TiAl(101) on WO3(010) (monoclinic tungsten trioxide structure) / ML-r2SCAN+rVV10 with HSE06 band edges / n-type SBH: -0.15 eV
CuAu(101)/Sr-terminated SrSnO3(010) (orthorhombic perovskite structure) interface / ML-r2SCAN+rVV10 with HSE06 band edges / n-type SBH: 0.96 eV
Ni(001)/KCl(001) (rock salt structure) interface / ML-r2SCAN+rVV10 with HSE06 band edges / n-type SBH: 2.34 eV
Fe(110) on ZrO2(−111) (baddeleyite structure) / ML-r2SCAN+rVV10 with HSE06 band edges / n-type SBH: 1.45 eV